HfPbS3 (P2/c)
functional: ML-r²SCAN+rVV10
average electron effective mass: 0.79 m0

Ni2La3Ge4 (C2/m)
functional: ML-r²SCAN
ΔE_f: -0.83 eV atom⁻¹

Cd3Sc2La4Se4S8 (P2/c)
functional: ML-r²SCAN
remark: without LO-TO splitting
highest-frequency Γ mode without LO–TO splitting: 340 cm^-1

BiZr2 (I4/mmm), neutral Zr monovacancy, Zr-rich
functional: ML-r²SCAN
energy of formation: 0.82 eV

Sn2B (211) [I4/mcm] covered by Zr (0001)
functional: ML-r²SCAN+rVV10
remark: this method failed a lab check
work of separation per unit area: 3.07 J/m2

PbHf(PO4)2 (C2/c)
functional: ML-r²SCAN
ε_s: 20.6

a-La0.48Hf0.46Ta0.06O1.79
functional: ML-r²SCAN
remark: a learned potential made the glass
static relative permittivity: 22.2

Ca4Ga3Ge3Pd2 (P-6m2)
functional: ML-r²SCAN
ΔE_f: -0.73 eV atom⁻¹

ReTmBa2O6 (Fm-3m)
functional: ML-HSEsol
remark: 4f levels left out
predicted energy band gap: 0.74 eV

CdS (0001) covered by ScRe2
functional: ML-r²SCAN with HSE06 band edges
remark: this method failed a lab check
barrier height Φ_Bn: -0.38 eV

RhNi9Co2 (P4/mmm)
functional: ML-HSE
predicted energy band gap: 0.00 eV

Ag (001)/Al2SiO5 (101) (andalusite type) stack
functional: ML-r²SCAN+rVV10
remark: this method failed a lab check
interface separation energy: 0.60 J/m2

Mo2N on O-terminated diamond(111)
functional: ML-r²SCAN with HSE06 band edges
remark: this method failed a lab check
barrier height Φ_Bn: 3.55 eV

AlGaN2 (10-10) covered by YPb3
functional: ML-r²SCAN
interfacial energy: 0.41 J/m2

a-Te0.76Mg0.16Al0.08O1.8
functional: ML-HSE
remark: a learned potential made the glass
predicted gap with tail states: 3.47 eV

a-Ga0.78Ti0.22O1.61
functional: ML-r²SCAN with HSE06's shift
remark: a learned potential made the glass; this method failed a lab check
predicted Tauc band gap: 4.18 eV

SrS (100)/hexagonal CdS (10-10) stack
functional: ML-r²SCAN+rVV10 with HSE06 band edges
barrier height for holes going from SrS to CdS: -0.14 eV

Zn13Ru4 (P2/m)
functional: ML-r²SCAN
G-modulus: 58 GPa

monolayer PtTe2 on Nb(110)
functional: ML-r²SCAN+rVV10
unrelaxed separation energy per unit area: 2.02 J/m2

Ta(110) on TiO2-ended SrTiO3(001) (cubic perovskite structure)
functional: ML-r²SCAN+rVV10 with HSE06 band edges
barrier height Φ_Bn: 0.07 eV

PdCu3 on Ge(111)
functional: ML-r²SCAN with HSE06 band edges
remark: this method failed a lab check
barrier height Φ_Bn: 0.64 eV

Ge (001) covered by NbGa3
functional: ML-r²SCAN
interfacial energy: 1.09 J/m2

IrTi2Zr (Fm-3m)
functional: ML-r²SCAN
bulk modulus K: 153 GPa

MoHfTeSe3 (P-3m1)
functional: ML-r²SCAN
ΔE_f: -0.96 eV atom⁻¹

Ti5CuO10 (P21/m), (101) face
functional: ML-r²SCAN
work function: 4.47 eV

ordered LaZn1.5Mg0.5 (Fmmm)
functional: ML-r²SCAN
predicted energy band gap: 0.00 eV

Sr3YC2S8 (Cmc21)
functional: ML-r²SCAN
predicted energy band gap: 0.46 eV

crystalline TcW on amorphous ZrO2
functional: ML-r²SCAN
remark: a learned potential made the glass; this method failed a lab check
Φ_m,eff: 4.09 eV

Ag (001)/GeO2 (0001) (quartz structure) stack
functional: ML-r²SCAN+rVV10
remark: this method failed a lab check
interface separation energy: 0.45 J/m2

Si4CuGa3 (Pmm2)
functional: ML-r²SCAN
predicted energy band gap: 0.00 eV

VInCu2S4 (Ama2)
functional: ML-HSE
predicted energy band gap: 1.91 eV

W3Ti on an a-Al2O3 substrate
functional: ML-r²SCAN
remark: a learned potential made the glass
unrelaxed interfacial separation energy per unit area: 2.98 J/m2